ML-r²SCAN predicts that NaLiCrO4 (Pna21) has an estimated least direct gap of 3.24 eV.